Surrogate-model predictions

With ML-r2SCAN+rVV10, we obtain for LiYF4 (101) (scheelite type) covered by Y (0001) (remark: this method failed a lab check: a work of adhesion's change between two substrates) a work of separation of 0.9 J/m².
With ML-r2SCAN+rVV10, we obtain for Ra (100)/HfRu (110) a work of separation of 1.5 J/m².
Calculations on LaS (100)/AlAs (110) with ML-r2SCAN+rVV10 (remark: this method failed a lab check: work of separation) yield a work of separation of 0.9 J/m².
With ML-r2SCAN+rVV10, we obtain for Ga2O3 (11−20) (corundum structure) covered by Sr (001) (remark: this method failed a lab check: a work of adhesion's change between two substrates) a work of separation of 1.9 J/m².
Calculations on Pm-3n V3Ge(110) on P42/mnm MoO2(100) with ML-r2SCAN+rVV10 yield a work of separation of 3.8 J/m².
Calculations on SrZnF4 (101)/BAs (110) with ML-r2SCAN+rVV10 yield a work of separation of 1.2 J/m².
With ML-r2SCAN+rVV10, we obtain for NbAs (001)/Nb3Se4 (10-10) a work of separation of 2.7 J/m².
With ML-r2SCAN+rVV10, we obtain for P63/mmc Nb2AlC(0001) on C2/m Y2Si2O7(110) (remark: this method failed a lab check: work of separation) a work of separation of 1.7 J/m².